ML-RPBE predicts that the (010) face of orthorhombic Y3BiO in Cmcm has a DFT (RPBE) adsorption energy for H* of -1.0 eV. ML-r2SCAN+rVV10 predicts that the (11-1) face of monoclinic BiScSe in P2_1/m has an E_surf of 0.5 J/m². ML-HSE06+SOC gives the GaAs1−xSbx (x = 0.6875)/Si0.28125Ge0.59375Sn0.125 interface on Ge(110) (remark: this method failed a lab check) a CBM of Si0.28125Ge0.59375Sn0.125 relative to GaAs0.3125Sb0.6875 of -0.1 eV. ML-r2SCAN+rVV10 with HSE06 band edges gives a NiSi2 (111) contact to 1L MoSi2N4 (remark: this method failed a lab check) an n-type SBH of 0.8 eV. ML-r2SCAN+rVV10 gives monoclinic Zr5Ta6Nb4Te30 in C2/m an E_f of -0.7 eV per atom. ML-r²SCAN predicts that Fe0.64P0.23Si0.08C0.05 metallic glass (remark: a learned potential made the glass) has a density (d) of 6.6 g/cm³. ML-HSE06 predicts that rhombohedral BaAgF6 in R-3m has an estimated VBM–CBM gap of 0.1 eV. ML-r2SCAN+rVV10, quasi-harmonic to first order predicts that MgZn2S3 in Cc has a mean linear thermal expansion coefficient at 300 K from r2SCAN of 6 ×10⁻⁶ K⁻¹.